Estimates, from a fitted model

Columns: ML-estimated thermal conductivity k [W/(m K)]; ML-estimated modulus of elasticity [GPa]; ML-estimated Debye temperature Θ_D [K]
I5 K2 N1 Os1, 0.55 16 110
Te5Se, 1.3 40 150
Cr5 O12 Y3, 6.2 240 630
CsBa2Cl5, 0.80 30 190
K2Cu2Te0.95W0.05O6, 2.6 74 320
Br8 Cd1 Cs2 Pb2, 0.25 18 110
LiGeS, 4.9 57 320
As2 Be1 Si1, 63 140 460
Ba2 Bi2 Zr1, 0.9 49 150
N4 Sr4 Zr1, 2.2 90 330
LiY0.47Dy0.53F4, 3.9 90 400
Ag2GeO3 (silver metagermanate), 1.2 49 230
Fe2 O5 Si1, 7.5 190 600
Ba3 In2 Sr9 Te15, 0.74 46 180
Cs2 I5 Rb1 Sn1, 0.28 14 100
Ba2Ga4CuIr2S12, 1.1 69 260
Na0.8K0.2Cl, 3.8 33 290
Ho1.98Cu0.02O3, 8 180 390
Cr2SnO8, 4.5 53 320
As2 Sn1, 15 74 240
As2 Li5 O7, 5.5 90 520
TiSe3 (titanium triselenide) (P21/m), 2.1 56 230
K0.2Rb2.8As, 0.55 15 140
Bi1 O1 Sr3, 2.5 80 240